{"formula": "TiN (001)–ilmenite-structured ZnTiO3 (10−14) interface", "xc": "ML-r2SCAN+rVV10", "remark": "this method failed a lab check", "work of interfacial separation per unit area [J m-2]": 1.32}
{"formula": "strontium thiocyanate", "sg": "C2/c", "case": "nitrogen monovacancy", "xc": "ML-HSE06 hybrid DFT", "remark": "further charges may be stable", "transition level ε(+1/0) measured from the VBM [eV]": 2.13}